Estimates from a network trained on simulations for real and hypothetical materials

In3GaP3RuO16 (space group P1); ML-r2SCAN+U shifted to the HSE06 gap; refractive index at long wavelengths: 1.89